# Approximate values from a learned model for real and hypothetical materials

AgNi9Ta2 (P4/mmm, tetragonal) by ML-r2SCAN meta-GGA => optical reflectivity R at 650 nm 64.7 %
Ta2LuS4 (Imm2, orthorhombic) by ML-r2SCAN meta-GGA => absorptive part of the interband relative permittivity at 0.75 eV 1.96
Sr3Pt2In2 (Pbcm) by ML-r2SCAN meta-GGA => formation energy E_f calculated with spin–orbit coupling (SOC) -0.80 eV atom⁻¹
CuNbO3F (P-3m1), at 300 K by ML-r2SCAN meta-GGA => lattice thermal conductivity of a polycrystal with 100 nm grains 4.08 W/(m K)
Nb2FeB (R-3m) by ML-r2SCAN meta-GGA => E(lowest non-FM order) − E(FM) -13 meV per magnetic atom
BePb26S27 (I4/mmm, tetragonal) by ML-r2SCAN+rVV10 => hole effective mass along the c axis 0.32 m_0
NiGaTeO6 (P42nm) by ML-PBEsol+U => strongest infrared line wavenumber 549 cm-1
BaSi4Te2 (P-1) by ML-r2SCAN+rVV10 shifted to the HSE06 gap => estimated excess of the optical onset over the energy gap 0.458 eV
Sc4Co3Pd (P4/mmm) by ML-r2SCAN meta-GGA => density of states at the Fermi level 0.363 per eV per atom
PdRhMg3 (Cmcm, orthorhombic) by ML-r2SCAN meta-GGA => position of the reflectivity dip 442 nm
Hg3In2Cd3Se12 (I-4, tetragonal) by ML-r2SCAN meta-GGA => total infrared intensity 2624 km/mol
Y4Pd2SiIn (R-3m, rhombohedral) by ML-r2SCAN meta-GGA => elastic modulus c11 125 GPa
CdHoLiP2 (P2/m, monoclinic) by ML-r2SCAN meta-GGA (remark: 4f levels left out) => estimated minimum vertical gap between the valence and conduction bands 1.22 eV
interface of In0.4375Al0.3125Ga0.25As with InP, strained to GaAs (001) by ML-HSE06+SOC => estimated Eg(first layer) 1.25 eV
NbSr2O3N (Cmcm, orthorhombic) by ML-r2SCAN+SOC => spin-splitting coefficient αVB 0.0000 eV Å
NbGaSi22O48 (C2, monoclinic) by ML-r2SCAN+rVV10 shifted to the HSE06 gap => theoretical maximum power conversion efficiency of a 0.5 μm thick solar cell from direct absorption 0.0 %